Estimates, from a fitted model

For each compound: ML-estimated band gap [eV]; ML-estimated formation energy [eV/at.]; ML-estimated elastic modulus [GPa]; ML-estimated total thermal conductivity [W/(m K)]; ML-estimated melting point [kelvin]
LaZnAsTe (P4/nmm, no. 129): 0.68, -1.2, 75, 1.53, 1708
Eu2ZnTi2Se6O: 1.00, -1.8, 66, 0.83, 1339
TlNiPO4 (Pnma, no. 62): 3.82, -1.9, 90, 2.07, 1297
RbAgCl2 (Cmcm): 4.10, -1.4, 21, 0.54, 700
HfSr2O4: 5.51, -3.5, 180, 2.99, 2649
Cs3Bi0.4Sb1.6Cl9: 2.84, -1.6, 19, 0.328, 889
Ca3In2(PO4)4 (P21/c, no. 14): 4.70, -2.8, 110, 2.35, 1592
Li5WNO4: 3.78, -2.0, 120, 2.61, 1254